Estimates, from a fitted model

# ML-estimated energy of formation [eV/atom]; ML-estimated characteristic Debye temperature [kelvin]; ML-estimated shear modulus [GPa]; ML-estimated thermal conductivity [W/(m K)]
F1 O3 Se1 Y1 (space group P2_1/m, #11): -2.63, 309, 26.2, 2.4
Fe1 I3: -0.30, 120, 7.8, 1.1
Ca3Dy2V2O11: -3.29, 441, 50.0, 2.8
In3 Y5: -0.54, 221, 28.1, 1.9
Cl1 H1 Mg1 (space group P4/nmm, #129): -1.24, 374, 18.5, 4.6
Dy1 Sc1: -0.09, 224, 26.7, 11
Cu8GeTe6: -0.14, 211, 22.2, 1.1
W5Sn3: 0.17, 295, 81, 11
Ge1 W2 Zr1: -0.35, 365, 113, 13
Co5 Ir1: 0.00, 400, 94, 76
Rb2 S4 Te1: -0.73, 171, 9.0, 0.76
Al1 Li1 Ni2: -0.41, 464, 61, 120
ScF5 (space group Pbcm): -2.91, 296, 13.1, 2.7
Ag7 Ir5: 0.23, 275, 66, 46
Tb3Bi2Cl3F30: -2.26, 190, 9.8, 0.75
C1 O4 Sb4: -0.96, 209, 15.2, 1.9
Pb1 S2 (space group P-3m1, #164): -0.36, 199, 24.2, 1.6
Ce2 Mn1 O3: -3.15, 364, 59, 3.7
Fe1 H1 O1: -1.02, 457, 38.4, 4.5
Zn2Ga: -0.05, 309, 34.4, 65
Eu1 I3: -1.50, 116, 8.4, 1.0
Ga3Ni: -0.31, 350, 53, 32
Cl6 Gd1 K2 Na1: -2.41, 216, 10.4, 1.1
Sn1 Ta1: -0.14, 264, 67, 11